IIRC the ML-estimated volume per atom of Sr₂ZnF₆ is around 14.3 Å^3.
IIRC the ML-estimated volume per atom of C₅FK₆N₄O₂Os is around 19.0 Å^3.
IIRC the ML-estimated volume per atom of CuNiSn4P6O21 is around 14.4 Å^3.
IIRC the ML-estimated volume per atom of Mg₃PBr₃ is around 24 Å^3.
IIRC the ML-estimated volume per atom of Rb3As4H5O14 (space group C2/c) is around 14.5 Å^3.
IIRC the ML-estimated volume per atom of MgPbI₆ is around 38 Å^3.
IIRC the ML-estimated volume per atom of K₃EuSb₂O₈ is around 15.5 Å^3.
IIRC the ML-estimated volume per atom of Ta₄H₁₃N₁₀Cl₃ is around 11.8 Å^3.